Formula  Symmetry  System  Method  Remark  Ionization energy [eV]
Pt<sub>3</sub>Nb<sub>2</sub>S<sub>8</sub> (2 1 1)  Pbam, No. 55  from the bulk band edges  ML-r2SCAN meta-GGA  -  5.68
Ba<sub>4</sub>SiTeSe (0 1 2)  I2<sub>1</sub>2<sub>1</sub>2<sub>1</sub>, No. 24  from the bulk band edges  ML-HSE06 hybrid DFT  -  2.71
ReHo<sub>3</sub>O<sub>7</sub> (1 5 0)  C222<sub>1</sub>, No. 20  from the bulk band edges  ML-r2SCAN meta-GGA  4f levels left out  4.49
YSr<sub>2</sub>N<sub>2</sub>F (1 0 0)  Pnma, No. 62  from the bulk band edges  ML-HSE06 hybrid DFT  -  2.60
Li<sub>4</sub>O<sub>3</sub>H<sub>3</sub>Br (1 0 0)  P2<sub>1</sub>/m, No. 11  from the bulk band edges  ML-HSE06 hybrid DFT  -  7.06
KBiAs2S6  P21  (100) surface, from the bulk band edges  ML-HSE06 hybrid DFT  -  6.29
KSbSe2  P21/c  (110) surface, from the bulk band edges  ML-r²SCAN+rVV10  -  4.54
Ta<sub>3</sub>LiS<sub>8</sub> (1 1 0)  C2/c, No. 15  from the bulk band edges  ML-r2SCAN meta-GGA  -  6.40
CsSbClF3  I-42m  (101) surface, from the bulk band edges  ML-HSE06 hybrid DFT  -  6.84
PuBaCsO<sub>4</sub> (10-11)  R-3m, No. 166  from the bulk band edges  ML-HSE06 hybrid DFT  -  3.87
ZrBa<sub>2</sub>O<sub>4</sub> (1 0 1)  I4/mmm, No. 139  from the bulk band edges  ML-r²SCAN+rVV10  -  4.24
ScCuSrTe<sub>3</sub> (1 3 0)  Cmcm, No. 63  from the bulk band edges  ML-HSE06 hybrid DFT  -  4.28
S (10-11)  R-3, No. 148  from the bulk band edges  ML-r²SCAN+rVV10  -  5.94
VBaH<sub>5</sub> (1 0 -2)  C2/c, No. 15  from the bulk band edges  ML-r2SCAN meta-GGA  -  3.67
CuSb<sub>6</sub>O<sub>16</sub>Te<sub>2</sub> (1 -2 1)  P-1, No. 2  from the bulk band edges  ML-HSE06 hybrid DFT  -  6.82
Cu<sub>3</sub>GaCd<sub>2</sub>S<sub>5</sub> (1 0 0)  Pnma, No. 62  from the bulk band edges  ML-HSE06 hybrid DFT  -  5.69